Surrogate-model predictions

Q: What does surrogate r2SCAN+rVV10 give for Fd-3m Lu2Sn2O7 (110) grown on Fm-3m KH (110)?
A: The work of separation is 1.3 J/m².